Machine-learning estimates, not calculations

Task: estimate the ML-predicted r2SCAN+rVV10 result for InGaN₂(010) [Pmc2₁] [wurtzite (10-10)] covered by InPO₄(011) [Cmcm].
Answer: interface separation energy 1.59 J/m²